At the ML-r²SCAN level, KNa3Te3(11-26) surface (R-3, No. 148) shows a surface energy per unit area of 0.23 J/m2. At the ML-r²SCAN level, the (010) surface of Ca3LaCr2Mn2O12 (P1) shows a surface energy per unit area of 1.33 J/m2. According to ML-r²SCAN+U, Sr4AlSbO8(110) surface (Cmmm, No. 65) has a surface energy per unit area of 1.19 J/m2. At the ML-r²SCAN level, BaPtSn2(011) surface (Cmcm, No. 63) shows a surface energy per unit area of 0.64 J/m2.